At the ML-DFT-r2SCAN level, La12CoIr3Rh4 [P4/mmm] shows a highest plasma frequency of 2.45 eV.
At the ML-DFT-r2SCAN level, La6CoNi2Rh4 [Pnma] shows a highest plasma frequency of 2.26 eV.
According to ML-DFT-r2SCAN, YAgIn [P-62m] has a highest plasma frequency of 5.15 eV.
At the ML-DFT-r2SCAN level, MgIn2 [R-3m] shows a highest plasma frequency of 8.59 eV.
At the ML-DFT-r2SCAN level, Sc6Ru5Hf [Immm] shows a highest plasma frequency of 4.90 eV.
According to ML-DFT-r2SCAN, Th2In3Sn2 [C2/m] has a highest plasma frequency of 4.03 eV.
At the ML-r²SCAN+rVV10 level, Ba2RuSnN [P4/mmm] shows a highest plasma frequency of 5.18 eV.
According to ML-DFT-r2SCAN, ZrBeAl5 [P4/mmm] has a highest plasma frequency of 6.28 eV.
According to ML-DFT-r2SCAN, Hf3Nb4Ge3AsC2 [P4/nmm] has a highest plasma frequency of 3.81 eV.
According to ML-DFT-r2SCAN, CaNb12Si10NiGe [P-6m2] has a highest plasma frequency of 2.54 eV.
According to ML-DFT-r2SCAN, In12Sn3S [P4/mmm] has a highest plasma frequency of 6.65 eV.
According to ML-DFT-r2SCAN, Zr8C3OBi4 [R-3m] has a highest plasma frequency of 5.12 eV.
At the ML-DFT-r2SCAN level, CrMn2Ni6 [C2/m] shows a highest plasma frequency of 3.25 eV.
At the ML-DFT-r2SCAN level, YIrGe2 [Immm] shows a highest plasma frequency of 4.61 eV.
According to ML-DFT-r2SCAN, U2PoSb6 [P2_1/c] has a highest plasma frequency of 2.29 eV.
According to ML-r²SCAN+rVV10, Y5Tl2Te2 [Cmce] has a highest plasma frequency of 1.58 eV.